These calculated values have been blurred a little, so none is exact

formula & space group & system & functional & remark & result \\
\hline
β-silicon carbide & - & B-B pair (B_Si–B_Si) & approximate HSE06 & - & binding energy of the complex (Fermi level at the valence band maximum, energy cost of separating the pair) 0.69 eV \\
beta-gallium oxide & C2/m, monoclinic & Cl-N pair (Cl_O–N_O) & approximate HSE06 & - & binding energy of the complex (neutral pair from neutral constituents, energy cost of separating the pair) 1.69 eV \\
silicon (Si) & - & Se-Sn pair (Se_Si–Sn_Si) & approximate HSE06 & - & binding energy of the complex (Fermi level at the conduction band minimum, energy cost of separating the pair) 0.02 eV \\
ordered Hf0.5Zr0.5O2 & Pc, monoclinic & Al-Si pair (Al_Zr–Si_Hf), an ordered alloy & approximate HSE06 & some electrons of Al_Zr–Si_Hf(-3) may be the host's own; some electrons of Si_Hf(-2) may be the host's own & binding energy of the complex ((Al_Zr-Si_Hf)³⁻ from Al_Zr¹⁻ + Si_Hf²⁻, energy cost of separating the pair) 0.12 eV \\
α-SnO & P4/nmm & K on Sn's site next to K on Sn's site & approximate HSE06 & - & binding energy of the complex ((K_Sn-K_Sn)²⁻ from K_Sn¹⁻ + K_Sn¹⁻, energy cost of separating the pair) 0.15 eV \\
alpha-quartz silica & P3221, trigonal & F-Sn pair (F_O–Sn_Si) & approximate HSE06 & the host may rearrange around F_O–Sn_Si(-1) & binding energy of the complex ((F_O-Sn_Si)¹⁻ from F_O¹⁻ + Sn_Si⁰, energy cost of separating the pair) 2.78 eV \\
zinc-blende boron nitride & - & Be-vacancy pair (Be_B–V_N) & approximate HSE06 & v_N can rearrange into a lower defect & binding energy of the complex ((Be_B-V_N)¹⁻ from Be_B¹⁻ + V_N⁰, energy cost of separating the pair) 1.64 eV \\
hafnium silicate (HfSiO4) & I41/amd, tetragonal & F-F pair (F_O–F_O) & approximate HSE06 & - & binding energy of the complex ((F_O-F_O)²⁺ from F_O¹⁺ + F_O¹⁺, energy cost of separating the pair) 0.02 eV \\
gallium nitride (GaN) & - & Si-H pair (Si_Ga–H_i) & approximate HSE06 & - & binding energy of the complex ((Si_Ga-H_i)²⁺ from Si_Ga¹⁺ + H_i¹⁺, energy cost of separating the pair) -0.26 eV \\
CaF2 & Fm-3m & La on Ca's site next to La on Ca's site & approximate HSE06 & - & binding energy of the complex ((La_Ca-La_Ca)¹⁺ from La_Ca⁰ + La_Ca¹⁺, energy cost of separating the pair) 0.33 eV \\
gallium arsenide (GaAs) & - & In-Si pair (In_Ga–Si_Ga) & approximate HSE06 & - & binding energy of the complex (neutral pair from neutral constituents, energy cost of separating the pair) -0.18 eV \\
α-Al2O3 & R-3c & Ge on Al's site next to La on Al's site & approximate HSE06 & - & binding energy of the complex ((Ge_Al-La_Al)¹⁺ from Ge_Al¹⁺ + La_Al⁰, energy cost of separating the pair) 0.04 eV \\
Si2N2O & Cmc21 & vacancy of Si next to interstitial H & approximate HSE06 & v_Si(-3) may not be converged; v_Si can rearrange into a lower defect & binding energy of the complex ((V_Si-H_i)²⁻ from V_Si³⁻ + H_i¹⁺, energy cost of separating the pair) 4.48 eV \\
aluminum nitride (AlN) & - & C-Sc pair (C_N–Sc_Al) & approximate HSE06 & - & binding energy of the complex ((C_N-Sc_Al)³⁺ from C_N³⁺ + Sc_Al⁰, energy cost of separating the pair) 1.01 eV \\
hexagonal lanthanum oxide & P-3m1, trigonal & Hf-Y pair (Hf_La–Y_La) & approximate HSE06 & a level of Hf_La(0) may be missing & binding energy of the complex (neutral pair from neutral constituents, energy cost of separating the pair) 0.7 eV \\
magnesium oxide (MgO) & - & Ga-vacancy pair (Ga_Mg–V_Mg) & approximate HSE06 & - & binding energy of the complex ((Ga_Mg-V_Mg)¹⁻ from Ga_Mg¹⁺ + V_Mg²⁻, energy cost of separating the pair) 0.66 eV \\
alpha-quartz germanium dioxide & - & Hf-Si pair (Hf_Ge–Si_Ge) & approximate HSE06 & - & binding energy of the complex ((Hf_Ge-Si_Ge)¹⁺ from Hf_Ge¹⁺ + Si_Ge⁰, energy cost of separating the pair) 0.04 eV \\
monoclinic ZrO2 & P21/c & Ge on Zr's site next to interstitial O & approximate HSE06 & - & binding energy of the complex ((Ge_Zr-O_i)⁰ from Ge_Zr⁰ + O_i⁰, energy cost of separating the pair) 0.08 eV \\
m-hafnium oxide & - & Ba-Ba pair (Ba_Hf–Ba_Hf) & approximate HSE06 & the host may rearrange around Ba_Hf(0) & binding energy of the complex (neutral pair from neutral constituents, energy cost of separating the pair) 1.94 eV \\
2H-MoS2 & P63/mmc & Ti on Mo's site next to a vacancy of Mo & approximate HSE06 & - & binding energy of the complex (neutral pair from neutral constituents, energy cost of separating the pair) 1.13 eV \\
cubic Y2O3 & Ia-3 & Al on Y's site next to interstitial H & approximate HSE06 & - & binding energy of the complex (neutral pair from neutral constituents, energy cost of separating the pair) 0.58 eV \\
zinc oxide (ZnO) & - & Mg-H pair (Mg_Zn–H_i) & approximate HSE06 & - & binding energy of the complex (neutral pair from neutral constituents, energy cost of separating the pair) 0.26 eV \\
2H-tungsten disulfide & - & C-N pair (C_S–N_S) & approximate HSE06 & - & binding energy of the complex (neutral pair from neutral constituents, energy cost of separating the pair) 0.68 eV \\
β-silicon nitride & - & C-O pair (C_Si–O_i) & approximate HSE06 & C_Si–O_i(+2) can rearrange into a lower defect; C_Si–O_i can rearrange into a lower defect; the host may rearrange around C_Si–O_i(+2) & binding energy of the complex (Fermi level at the valence band maximum, energy cost of separating the pair) 1.31 eV \\
cubic boron arsenide & F-43m, cubic & vacancy-H pair (V_B–H_i) & approximate HSE06 & - & binding energy of the complex ((V_B-H_i)¹⁻ from V_B¹⁻ + H_i⁰, energy cost of separating the pair) 2.98 eV \\
IGZO (InGaZnO4) & P2/m, monoclinic & Al-Hf pair (Al_Zn–Hf_In), an ordered alloy & approximate HSE06 & - & binding energy of the complex (neutral pair from neutral constituents, energy cost of separating the pair) -0.25 eV \\
c-indium oxide & - & Sn-Zn pair (Sn_In–Zn_In) & approximate HSE06 & - & binding energy of the complex (neutral pair from neutral constituents, energy cost of separating the pair) 2.05 eV \\
cuprite (cuprous oxide) & - & N-Na pair (N_O–Na_Cu) & approximate HSE06 & - & binding energy of the complex (neutral pair from neutral constituents, energy cost of separating the pair) -0.49 eV \\
C & Fd-3m & B on C's site next to interstitial H & approximate HSE06 & - & binding energy of the complex (Fermi level in the middle of the gap, energy cost of separating the pair) 1.65 eV \\
rhombohedral lanthanum aluminate & R-3c, rhombohedral & vacancy-H pair (V_La–H_i) & approximate HSE06 & the host may rearrange around v_La–H_i(0) & binding energy of the complex ((V_La-H_i)⁰ from V_La¹⁻ + H_i¹⁺, energy cost of separating the pair) 1.72 eV \\
wurtzite BeO & P63mc & F on O's site next to interstitial H & approximate HSE06 & - & binding energy of the complex ((F_O-H_i)⁰ from F_O¹⁺ + H_i¹⁻, energy cost of separating the pair) 1.54 eV \\
zinc-blende Si0.5Ge0.5 & - & vacancy-H pair (V_Si–H_i), an ordered alloy & approximate HSE06 & - & binding energy of the complex (Fermi level in the middle of the gap, energy cost of separating the pair) 1.84 eV \\